Surrogate-model predictions

Within ML-predicted hybrid DFT (HSE06), Be on Hf's site next to Y on Hf's site in monoclinic HfO2 (space group P21/c) is found to have a pair binding energy (Be_Hf⁺ + Y_Hf⁰ -> (Be_Hf-Y_Hf)⁺, energy cost of separating the pair) of 1.39 eV.
Within ML-estimated hybrid DFT (HSE06), substitutional selenium on the phosphorus site neighboring a vacancy on the gallium sublattice in zinc blende gallium phosphide (space group F-43m) is found to have a pair binding energy (Se_P⁺ + V_Ga⁰ -> (Se_P-V_Ga)⁺, energy cost of separating the pair) of 0.58 eV.
Within surrogate hybrid DFT (HSE06), Sn on Ti's site next to interstitial Mn in rutile TiO2 (space group P42/mnm) is found to have a pair binding energy (neutral pair from neutral constituents, energy cost of separating the pair) of -0.02 eV.
N on O's site next to interstitial H in wurtzite BeO (space group P63mc) was studied in estimated hybrid DFT (HSE06), where its pair binding energy (N_O⁰ + H_i⁺ -> (N_O-H_i)⁺, energy cost of separating the pair) equals 0.86 eV.